Learned estimates of DFT results for materials that may not exist

formula	space group	functional	band gap Eg neglecting spin-orbit coupling (r2SCAN) [eV]
monoclinic In₂O₅	C2/m	ML-r2SCAN meta-GGA	1.35
monoclinic Rb₂CdTa₂O₇	C2/m	ML-r2SCAN meta-GGA	3.47